monoclinic Ca2Gd4Al7Ti3O23N in C2; ML-r2SCAN; bulk elastic modulus: 196 GPa
hexagonal CaScCu2 intermetallic in P6_3/m; ML-r2SCAN; bulk elastic modulus: 51 GPa
In6Fe6Te9S11 in Imm2; ML-r2SCAN+rVV10; bulk elastic modulus: 34 GPa
orthorhombic YZr2ScAg2Se8 in Imma; ML-r2SCAN+rVV10; bulk elastic modulus: 63 GPa
monoclinic BaWTeO5F2 in P2_1/c; ML-r2SCAN; bulk elastic modulus: 44 GPa
orthorhombic Ba6Hf9Zr3Ni2O32 in I222; ML-r2SCAN; bulk elastic modulus: 164 GPa
monoclinic Sr2Sc2AlSb2Pd8 in C2; ML-r2SCAN; bulk elastic modulus: 87 GPa
triclinic Pt4Be11 intermetallic in P-1; ML-r2SCAN; bulk elastic modulus: 182 GPa
TbInZrS5 in Cmc21; ML-r2SCAN; bulk elastic modulus: 48 GPa
orthorhombic strontium scandium tantalum oxide Sr3ScTa2O9 in Pnnm; ML-r2SCAN; bulk elastic modulus: 165 GPa
La3Sc16Te2Se3 in P-3m1; ML-r2SCAN; bulk elastic modulus: 58 GPa
tetragonal rubidium iron sulfide Rb13Fe17S32 in I-4; ML-r2SCAN+U; bulk elastic modulus: 26 GPa
cubic beryllium ruthenium oxide Be4RuO7 in F-43m; ML-r2SCAN; bulk elastic modulus: 205 GPa
monoclinic Ni5Pt6In intermetallic in P2/m; ML-r2SCAN; bulk elastic modulus: 216 GPa
hexagonal yttrium indium tantalum boride YInTaB6 in P-6m2; ML-r2SCAN; bulk elastic modulus: 178 GPa
orthorhombic strontium yttrium silicide SrYSi2 in Amm2; ML-r2SCAN; bulk elastic modulus: 64 GPa
VMo8P10 in Cccm; ML-r2SCAN; bulk elastic modulus: 195 GPa
Y12In4Bi2Te3Se3 in P4/mbm; ML-r2SCAN+rVV10; bulk elastic modulus: 66 GPa
Ta2MoBi3B4 in Amm2; ML-r2SCAN; bulk elastic modulus: 62 GPa
tetragonal calcium palladium antimonide CaPdSb in P4/nmm; ML-r2SCAN+rVV10; bulk elastic modulus: 72 GPa
cubic magnesium rhodium hydride MgRh3H in Pm-3m; ML-r2SCAN; bulk elastic modulus: 197 GPa
orthorhombic YScSb12Te12 in Pmmn; ML-r2SCAN; bulk elastic modulus: 31 GPa
BaCuSi2 in Cmcm; ML-r2SCAN; bulk elastic modulus: 68 GPa
orthorhombic Mg3Ir2Ni3 intermetallic in Cmcm; ML-r2SCAN; bulk elastic modulus: 135 GPa
tetragonal Sr4LaAsS4 in I4/mmm; ML-r2SCAN+rVV10; bulk elastic modulus: 57 GPa
orthorhombic TiTa3Ni2 intermetallic in Fmm2; ML-r2SCAN; bulk elastic modulus: 211 GPa
orthorhombic cesium potassium selenide Cs2K2Se in Pmma; ML-r2SCAN; bulk elastic modulus: 8 GPa
monoclinic La4BiSb2Te in P2/m; ML-r2SCAN+rVV10; bulk elastic modulus: 57 GPa
tetragonal hafnium titanium silicide HfTiSi2 in P4/mmm; ML-r2SCAN; bulk elastic modulus: 143 GPa
Ca2Mg2AlRePd8 in C2/m; ML-r2SCAN; bulk elastic modulus: 112 GPa
orthorhombic BeGeF4 in Amm2; ML-r2SCAN; bulk elastic modulus: 26 GPa
triclinic P4O10 (phosphorus pentoxide) in P-1; ML-r2SCAN+rVV10; bulk elastic modulus: 45 GPa